Approximate values from a learned model (not first-principles results):

At the ML-r²SCAN level, LaPdAs in P-6m2 shows a bulk resistivity at room temperature of 62 μΩ·cm.

At the ML-r²SCAN level, La7YAl8O24 in Pm-3m shows an effective mass of electrons of 0.69 m₀.

At the ML-r²SCAN+rVV10 level, a-Ti–As–Se (5 at.% Ti, 20 at.% As and 75 at.% Se) (remark: a learned potential made the glass) shows a formation energy of -0.07 eV per atom.

At the ML-r²SCAN level, the SrIr/amorphous ZrO2 interface (remark: a learned potential made the glass) shows an unrelaxed Wad of 2.60 J/m2.